amorphous SiO<sub>2</sub>-BaO (molar ratio 55:45) by ML-DFT-r2SCAN (remark: a learned potential made the glass) → DC dielectric constant 10.0
amorphous La54Zr25Co21 oxide by ML-DFT-r2SCAN (remark: a learned potential made the glass) → DC dielectric constant 23.3
amorphous B72H21N7 at 2.025 g/cm³ by ML-DFT-r2SCAN (remark: a learned potential made the glass) → DC dielectric constant 10.8
amorphous La<sub>2</sub>O<sub>3</sub>-SiO<sub>2</sub>-Al<sub>2</sub>O<sub>3</sub>-TiO<sub>2</sub> (molar ratio 22.5:44.9:22.5:10.1) by ML-DFT-r2SCAN (remark: a learned potential made the glass) → DC dielectric constant 12.3
amorphous S<sub>56</sub>Si<sub>39</sub>As<sub>5</sub> by ML-DFT-r2SCAN (remark: a learned potential made the glass) → DC dielectric constant 5.64
amorphous As11Se52Te37 by ML-DFT-r2SCAN (remark: a learned potential made the glass) → DC dielectric constant 20.9
amorphous Al<sub>0.53</sub>Ca<sub>0.38</sub>Si<sub>0.09</sub>O<sub>1.05</sub>N<sub>0.2</sub> by ML-DFT-r2SCAN (remark: a learned potential made the glass) → DC dielectric constant 10.4
amorphous HfO<sub>2</sub>-CaO-Y<sub>2</sub>O<sub>3</sub>-Al<sub>2</sub>O<sub>3</sub> (molar ratio 77:16:4.3:2.7) by ML-DFT-r2SCAN (remark: a learned potential made the glass) → DC dielectric constant 17.6